ML estimates for real and hypothetical materials (not simulated directly)

Q: What does ML-r2SCAN+rVV10 with HSE06 band edges give for P63/mmc Zr(10-10) on R-3 ZnPdF6(0001) (remark: this method failed a lab check)?
A: The electron barrier height is 0.5 eV.